formula  space group  method  predicted band gap [eV]
ScAl2In3  C2/m  ML-r2SCAN  0.0
ordered GdTi2Al0.5In1.5AgO9  #26  ML-r2SCAN  2.3
CdSnAs  #156  ML-r2SCAN+rVV10  0.0
CuPd2WSNO11  #4  ML-r2SCAN+rVV10  0.8
Sr2GdLi3O6  #5  ML-r2SCAN  2.9
BaGa2Si2  #139  ML-r2SCAN  0.0
HfCuAuIn  #186  ML-r2SCAN  0.0
MgRhC4  #65  ML-r2SCAN  0.0